| Compound | Symmetry | Functional | Mean linear CTE at room temperature [ppm/K] |
|---|---|---|---|
| AgLi2SbS4 | I-42m | ML-DFT (r2SCAN) | 13.0 |
| Hf3Si6Ru | P1, No. 1 | ML-DFT (r2SCAN) | 8.1 |